Surrogate-model predictions

crystal, method, remark, result
rhombohedral KPrS₂(101̄4) covered by face-centered cubic Th(111), surrogate r2SCAN+rVV10, this method failed a lab check: work of separation, work of separation per unit area 0.9 J/m2
Fm-3m CeO2(111) on Fm-3m SrTe(100), surrogate r2SCAN+rVV10, -, work of separation per unit area 0.7 J/m2
Li(110)/BaWO₄(101) stack, surrogate r2SCAN+rVV10, this method failed a lab check: a work of adhesion's change between two substrates, interface separation energy 0.7 J/m2
tetragonal RbAlF₄(001) covered by orthorhombic perovskite CaMnO₃(010), surrogate r2SCAN+rVV10, -, work of separation per unit area 0.6 J/m2
F-43m CuI(100) on R-3m RbLaO2(10-14), surrogate r2SCAN+rVV10, -, work of separation per unit area 0.5 J/m2
cubic BeSe(110) covered by cubic La₂Hf₂O₇(110), surrogate r2SCAN+rVV10, -, work of separation per unit area 1.1 J/m2
monoclinic ZrSe₃(001) covered by hexagonal ZnO(112̄0), surrogate r2SCAN+rVV10, -, work of separation per unit area 0.4 J/m2
P63/mmc Ta4AlC3(0001) on P6422 TaSi2(0001), surrogate r2SCAN+rVV10, -, work of separation per unit area 5 J/m2
pyrochlore Bi₂Ru₂O₇(100) covered by cubic ScS(100), surrogate r2SCAN+rVV10, -, work of separation per unit area 2.4 J/m2
SiO₂(101) [I4̄2d] covered by inverse perovskite Ti₃AlN(111), surrogate r2SCAN+rVV10, this method failed a lab check: work of separation, work of separation per unit area 2.7 J/m2
cubic Na₂Se(111) covered by tetragonal Sr₄As₂O(101), surrogate r2SCAN+rVV10, -, work of separation per unit area 0.6 J/m2
rhombohedral ZnPtF₆(011̄2) covered by α-NaFeO2-type KBiS₂(101̄4), surrogate r2SCAN+rVV10, -, work of separation per unit area 0.6 J/m2